Machine-learning estimates, not calculations

ML-predicted r2SCAN+rVV10 predicts that a TbAs(100) [Fm3̄m]/Hf₃Te₂(001) [I4/mmm] junction has an interfacial work of separation of 0.44 J m⁻².